Learned estimates of DFT results (not calculations)

[ML-GGA-PBEsol] Hf₁₉B₆Te₃C₉ [Im3̄m]: bulk modulus = 190 GPa